crystal & space group & case & theory & remark & result \\
\hline
melt-quenched amorphous Ge0.37Zr0.35Si0.28O2 & - & - & ML-r²SCAN with HSE06's shift & a learned potential made the glass; this method failed a lab check & predicted Tauc gap 5.51 eV \\
Ca2Pd2Ga & C2/c & - & ML-DFT-r2SCAN & - & plasma frequency 3.01 eV \\
P63/mmc Tb(0001) on Imma Ca3GeO(121) & - & - & ML-r²SCAN+rVV10 with HSE06 band edges & this method failed a lab check; 4f levels left out & electron barrier 0.55 eV \\
Fm-3m Au(110)/Fm-3m MgS(100) & - & - & ML-r²SCAN+rVV10 & this method failed a lab check & work of separation 0.89 J/m² \\
In3WO6 & Cm & - & ML-r²SCAN+U & without LO-TO splitting & highest zone-center phonon 731 cm-1 \\
HfTe2/1L-SnS2 contact & - & - & ML-r²SCAN+rVV10 & - & unrelaxed work of separation 0.21 J/m² \\
Pnma Ir3Si4(100) on P-4m2 AlGaAs2(100) [zincblende (110)], fit 2 & - & - & ML-r²SCAN+rVV10 & this method failed a lab check & work of separation 1.84 J/m² \\
Zr21B6O6N22 & P-3m1 & - & ML-DFT-PBEsol & - & predicted band gap 0.00 eV \\
Al2O3 with a crystalline NiW overlayer & - & - & ML-DFT-r2SCAN & a learned potential made the glass & unrelaxed work of separation 2.51 J/m² \\
Cu(111)/1L-phosphorene contact & - & - & ML-r²SCAN+rVV10 with HSE06 band edges & this method failed a lab check & electron barrier 0.46 eV \\
Fm-3m Al(111)/P63/mmc Ti2GaC(0001) & - & - & ML-r²SCAN+rVV10 & this method failed a lab check & work of separation 3.82 J/m² \\
stack of two TaIrTe2 monolayers & - & - & ML-r²SCAN+rVV10 & this method failed a lab check & work of separation 0.396 J/m² \\
SrY2Ta3ZnGeO12 & P21/c & - & ML-r²SCANh & - & electronic permittivity 5.24 \\
Zn5SSe4 & I-4m2 & - & ML-DFT-r2SCAN & - & static dielectric constant 9.4 \\
amorphous Mo29Fe30Si41 at 2.199 g/cm³ & - & - & ML-r²SCAN+rVV10 & a learned potential made the glass & Young's modulus 187 GPa \\
Ca4Bi2Te & I-42d & at 300 K & ML-r²SCAN+rVV10 & - & isotopically pure lattice thermal conductivity 1.43 W/(m K) \\
melt-quenched amorphous Se48Si32Te20 & - & - & ML-r²SCAN+rVV10 & a learned potential made the glass & density 3.60 g/cm³ \\
CaMgNi2P2 & P-3m1 & (10-10) surface & ML-r²SCAN+rVV10 & - & surface energy 1.58 J/m2 \\
A15 wolfram & - & dilute solid solution of titanium & ML-DFT-r2SCAN & - & heat of solution from its element -0.39 eV \\
ZnAlAsS & R3m & - & ML-DFT-r2SCAN & - & mean lattice thermal conductivity with one isotope of each element at 300 K by the Boltzmann equation in r2SCAN 18.6 W/(m K) \\
Sc3AlTe6 & R3 & - & ML-r²SCAN and r²SCAN+rVV10 & - & electronic permittivity 12.1 \\
Pd3Ag & I4/mmm & - & ML-DFT-r2SCAN & - & predicted band gap 0.00 eV \\
CaSe2 & C2/m & - & ML-DFT-HSE06 & - & predicted band gap 1.18 eV \\
melt-quenched amorphous Si0.92Sr0.08O1.92 & - & - & ML-DFT-HSE06 & a learned potential made the glass & predicted gap with tail states 5.65 eV \\
C10H10N4O4S2 & P21 & - & ML-r²SCAN+rVV10 & - & hole mass 6.7 m_e \\
Fm-3m Pt(111) contact on Fm-3m BaO(100) & - & - & ML-r²SCAN+rVV10 with HSE06 band edges & this method failed a lab check & electron barrier 1.64 eV \\
AlZn3 & R-3m & - & ML-DFT-r2SCAN & - & plasma frequency 8.20 eV \\
MgHg2ZnTe4 & P21 & - & ML-r²SCAN+rVV10 & - & electron effective mass 0.089 m_e \\
bilayer TaTe4Cl & - & - & ML-r²SCAN+rVV10 & this method failed a lab check & work of separation 0.308 J/m² \\
Fm-3m GeTe(100)/Fm-3m Pd(111) & - & - & ML-r²SCAN+rVV10 & this method failed a lab check & work of separation 2.54 J/m² \\
interface of β-Al0.75Ga1.25O3 with β-AlGaO3, strained to β-Al0.25Ga1.75O3 (010) & - & - & an ML model of a dielectric-dependent hybrid + spin-orbit coupling & this method failed a lab check & electron barrier from the first layer into the second 0.31 eV \\
Pd(100)/1L-ZrNCl contact & - & - & ML-r²SCAN+rVV10 with HSE06 band edges & this method failed a lab check & electron barrier 0.20 eV \\